Properties predicted by machine learning for possibly hypothetical materials.

an ML model of a learned potential gives a-Te-Se-Ga-Sb (21 at.% Se, 16 at.% Ga and 6 at.% Sb, balance Te) a mass density of 5.40 g cm⁻³.
ML-r2SCAN+rVV10 gives a Ni (001)/X2 oxyorthosilicate-type Y2SiO5 (001) stack (remark: this method failed a lab check) an ideal work of separation (W_sep) of 1.35 J/m^2.
ML-r2SCAN+rVV10 with HSE06 band edges gives an orthorhombic Cu2SnTe3 (010)/hexagonal CaIn2P2 (0001) stack (remark: this method failed a lab check) a Schottky barrier to the conduction band of 1.11 eV.
ML-r2SCAN+rVV10 with HSE06 band edges gives the tetragonal BaTiO3 (100)/tetragonal Ca4As2O (001) interface a barrier height for holes going from BaTiO3 to Ca4As2O of -3.08 eV.
ML-RPBE predicts that the (100) surface of Cu2RhSn (space group Pmn21) has an energy of hydrogen adsorption with the revised Perdew–Burke–Ernzerhof (RPBE) functional of -0.25 eV.
ML-HSE gives Ba2MgZnNi2Cl6F6 (space group P-1) an estimated Eg of 5.01 eV.
ML-r2SCAN+rVV10 predicts that RbSiTe2 (space group I-42m, No. 121) (temperature: 300) has an average lattice thermal conductivity κL at room temperature without isotope scattering (Boltzmann transport equation, r2SCAN) of 0.43 W/mK.
ML-r2SCAN+rVV10 gives TiN(001) on RuO2(100) (rutile structure) (remark: this method failed a lab check) an ideal work of separation (W_sep) of 2.67 J/m^2.
ML-r²SCAN predicts that the (100) surface plane of CoSi7 (space group P4/mmm, No. 123) has a surface energy per unit area of 1.33 J/m^2.
ML-r2SCAN, from the Fermi surface gives Ta2ErN4 (space group Cmcm, No. 63) a direction-averaged plasma frequency of 3.00 eV.
ML-r²SCAN gives the (10-14) surface plane of Al4Te2Se (space group R-3m, No. 166) a work function of 4.17 eV.
ML-HSE gives BaSr2Eu2MoO9 (space group Ama2) an estimated Eg of 3.00 eV.